"zirconium monogermanide (Fm3̄m)","ML-estimated melting point","1878 K"

Mo₅Ag₃? ML-estimated melting point is 1583 kelvin.

Using InMn? Its ML-estimated melting temperature is 1100 kelvins.

The ML-estimated melting point characteristic of divanadium nitride is 2300 kelvins.

Parameter used for cesium tetrabromopalladate(II) — ML-estimated melting temperature: 820 kelvins